Surrogate-model predictions

Calculations on Lu on Hf's site next to interstitial Mn in monoclinic HfO2 in P21/c with estimated HSE06 (remark: shallow levels aren't counted) yield a trap level Et − Ev (+/0) of 3.01 eV.

With ML-predicted HSE06, we obtain for a Hf substitutional on Al next to a Li substitutional on Al in alpha-Al2O3 (remark: shallow levels aren't counted) a trap level Et − Ev (0/−) of 1.08 eV.

Calculations on Ca on C's site next to interstitial C in 4H-SiC in P63mc with estimated HSE06 (remark: shallow levels aren't counted) yield a trap level Et − Ev (3+/2+) of 0.47 eV.

Calculations on a W substitutional on Ga next to an interstitial C atom in wurtzite GaN with ML-HSE06 (remark: shallow levels aren't counted) yield a trap level Et − Ev (2+/+) of 1.31 eV.